# Surrogate-model predictions

We ran ML-r²SCAN on amorphous Ga61Sc39 oxynitride with 14% N (remark: a learned potential made the glass) and found that its predicted gap with tail states is 2.99 eV.
When Al₇Ni₆SnTb₂Si₂ (space group P31m) is calculated with ML-GGA-PBEsol, the shear modulus is 75 GPa.
When Ba6Ga2Br3Cl3F12 (space group P63/m) is calculated with ML-r²SCAN, the hole mass is 4.5 m_e.
When the Ga₂RhRu (001) surface (space group P4/mmm) is calculated with ML-r²SCAN, the surface energy is 2.09 J/m2.
We ran ML-r²SCAN on neutral V(Ba) in Ni₄Pd₂Ba (space group Fddd) (Ba-rich growth conditions) and found that its formation energy is 3.14 eV.
We ran ML-r²SCAN on WRh3 on Si(001), with segregated Ag and found that its interface energy is -0.37 J/m².
We ran ML-r2SCAN+rVV10 on Cs₂SiSe₄ (space group C2/m) and found that its hole mass is 1.88 m_e.
We ran ML-r2SCAN+rVV10 with HSE06 band edges on Pm-3m YPd3(100) on Fm-3m HfO2(110) (remark: this method failed a lab check) and found that its electron barrier is 1.60 eV.
We ran ML-r2SCAN+rVV10 on the InAgSiS₄ (101) surface (space group I-4) and found that its surface energy is 0.54 J/m2.
We ran ML-r²SCAN on ScHgO₂ (space group P6₃/mmc) and found that its mean linear thermal expansion at 300 K is 7.7 ppm/K.
We ran ML-r2SCAN+rVV10 on the In₂MgSe₂Te₂ (0001) surface (space group R-3m) (from the bulk band edges) and found that its ionization energy is 5.21 eV.
We ran ML-r2SCAN+rVV10 on CaZr(AlO3)2 (space group P-31c) and found that its bulk modulus is 135 GPa.
We ran ML-r2SCANh on Ta₃Na₃OS₂F₁₂ (space group P4/n) and found that its static dielectric constant is 6.28.
When amorphous Hf88Cu12 oxide is calculated with ML-r2SCAN+rVV10 (remark: a learned potential made the glass), the density is 9.29 g/cm³.
We ran ML-HSE on Sr7CaSi4O16 (space group Pmm2) and found that its formation energy is -3.12 eV/atom.
We ran ML-r2SCAN+rVV10 on AgMg(110)/PtSi(011) (MnP structure) (remark: this method failed a lab check) and found that its work of separation is 2.16 J/m².